Estimates for ideal, clean interfaces

ML-estimated r2SCAN+rVV10 run on Pnma CoB(110) on Pm-3m KMnF3(100) (remark: this method failed a lab check: work of separation) finished: separation work = 1.33 J/m^2
ML-estimated r2SCAN+rVV10 run on Cu₂HgSiS₄(010) on Cs₂HgO₂(101) finished: separation work = 0.24 J/m^2